Estimates, from a fitted model

# ML-estimated lattice component of the thermal conductivity [W/(m K)]; ML-estimated atomic volume [Å³]; ML-estimated enthalpy of formation from the elements [eV/at.]
CuCdInS3, 3.8 22.4 -0.66
BaLi2TiS4, 1.9 22.2 -1.75
Li3Na6LaSb4, 1.2 26.0 -0.70
Ca5Si2Sb6, 1.4 29.2 -0.79
NbAlY2, 5.2 23.9 -0.26
IrPbSe, 5.4 21.0 -0.29
Na2Ga2SnSe0.36S5.64, 1.4 24.7 -0.97
BiTiMn, 5.6 19.74 -0.20